In place of calculations or measurements, all entries below give a machine-learned model's estimate of what the named method would yield. Some random noise has been added.

The ML-r2SCAN+rVV10 relaxed work of separation (cost per unit area of detaching the film, with the impurity on the more favourable face) for the La(111)/B-ended aluminium diboride-type ZrB2(0001) junction incorporating 3.8e14 atoms/cm² of Cl (remark: this method has passed no lab check, and failed one on pairs that react) is about 4.01 J/m².
ML-HSE06 predicts the binding energy (energy released when two neutral defects form a neutral pair) for Zr substituting for Mo paired with W on the Mo sublattice at nearest-neighbour distance in monolayer MoS2 to be about 1.1 eV.
In ML-HSE06, the pairing energy (isolated neutral defects minus neutral pair, positive if bound) associated with Ge containing Fe at an interstitial site and vanadium substituting for Ge as nearest neighbours is 1.8 eV.
ML-HSE06 predicts the pair binding energy (neutral charge states, negative if unbound) for interstitial Co adjacent to the Sc_i defect in wurtzite GaN to be about 1.44 eV.
The dopant segregation energy (positive if the dopant prefers the semiconductor interior to every interface site) obtained with ML-r2SCAN for C occupying one Si site at the plane of contact between Co and Si(001) (remark: an idealized interface) is about -0.96 eV.
Using ML-HSE06, we find that the pair binding energy (energy of the isolated neutral defects minus that of the neutral pair) for the O-on-Sb substitution and the C_Ga substitutional defect on neighbouring sites in GaSb (F-43m) is 0.86 eV.
ML-r2SCAN interfacial work of separation for IrO2(101) (rutile structure) covered first with a sheet density of 2.0e14 O atoms per cm² and then with Cu(111) (remark: not checked against measurements): 2.0 J/m2.
The short answer is that the ML-r2SCAN film-substrate work of separation (including relaxation, with the impurity remaining on the surface where it is more stable) for the interface between Sb(0001) and B-ended ScB2(11-21) (aluminium diboride structure) containing 2.00 ML of Mn (remark: not checked against measurements) is 2.3 J/m2.
According to ML-HSE06, the defect binding energy (pair and separate parts all uncharged, positive means bound) for a defect pair in bulk 2H-WSe2 with the S_i defect next to one Na atom in an interstitial position equals 0.53 eV.
ML-HSE06 predicts the neutral complex binding energy for a defect pair in germanium with the Zr interstitial next to a single Ta interstitial to be 1.44 eV.
With exchange and correlation described by ML-HSE06, the pairwise binding energy for the first-neighbour pair formed by the Zn_i defect and Cu at an interstitial site in Hf0.5Zr0.5O2 in hafnia's polar orthorhombic form, with Hf and Zr in alternate (001) planes (remark: all defects neutral) is 0.1 eV.
According to ML-r2SCAN, the segregation energy for the Mo interstitial at the junction of ZrGe and Si(111) (remark: an idealized interface) equals about -1.9 eV.
For a system consisting of the Pt3Sn(111)/TiC(001) (rock salt structure) interface with Cl at an areal density of 10.7 nm^-2 (remark: not checked against measurements), the ML-r2SCAN relaxed work of separation (impurity left on the energetically preferred surface) is 0.6 J/m2.
This section concerns interstitial Sc at the buried interface of Ag (fcc)-covered Ge(111) (remark: an idealized interface), whose energy of segregation (dopant at the optimal interface site minus dopant in the semiconductor) in ML-r2SCAN is -1.21 eV.
In this work, the dopant segregation energy (best interface site relative to the semiconductor interior, negative if the interface is preferred) for the H_i defect where amorphous SiO2 meets Si(001) (remark: an idealized interface; a learned potential made the glass) at the ML-r2SCAN level is -0.5 eV.
